# Values estimated by a neural network (not calculations)

We ran ML-r²SCAN+rVV10 on 1L WSSe (Se side down)/Mo (110) and found that its rigid work of separation is 1.35 J/m^2.
We ran ML-GGA-PBEsol on DyVO₄ (P2₁/c, monoclinic) and found that its K_0 is 121 GPa.